According to ML-r2SCAN, Nb7ZrGe7B8 (space group No. 63) has a mean linear thermal expansion at 300 K of 7.4 ppm/K.